Estimates, from a fitted model

# ML-estimated band-gap energy [electronvolts]
H₉InN₃Br₃ (P2₁/m): 4.0
Cs₂SiS₂.₈Te₀.₂: 3.2
Hg0.1Cd0.9Al2Se4: 2.9
AgCuBrF: 2.2
DyIn4AgPbSe9: 1.2
K₆Mn(MoO₄)₄: 2.9
GdTa₃(BiO₆)₂: 3.7
Gd₂Cr₀.₅GaFe₀.₅O₆: 2.6
ordered Ba₀.₅Sr₀.₅TeS₄ (I4₁/a): 2.2
Sr₂YSbS₆ (Fm3̄m): 1.8
PbBi₀.₉₅Y₀.₀₅O₂Cl: 2.6
MgFeMo₃O₈: 1.1
SmO2: 4.6
CsIF₂: 3.1
K₃Si₃PdO₉F: 2.8
AlCo₀.₁Cu₀.₉CCl₄O (P1̄): 4.0
CdO0.85S0.15: 2.0
Cs2TiCu2S4: 2.3
H8AuO2S2IN4: 2.3
BaSnS₃: 1.7
Al₀.₄B₀.₆Sb: 1.1
S₄Pt₃: 0.9
EuOBiS2: 1.0
Cs₂Sn(AsS₃)₂: 2.1